Rough figures, taken from calculations and perturbed at random

HZO (space group Pc), silicon incorporated on the hafnium sublattice next to tungsten incorporated on the hafnium sublattice (Si_Hf–W_Hf), chemically ordered alloy | approximate hybrid DFT (HSE06) (remark: some electrons of Si_Hf–W_Hf(-3) may be the host's own; some electrons of Si_Hf–W_Hf(-6) may be the host's own; Si_Hf–W_Hf(-6) may not be converged; the host may rearrange around Si_Hf–W_Hf(-6)) | transition level ε(−6/−3) measured down from the CBM: -0.22 eV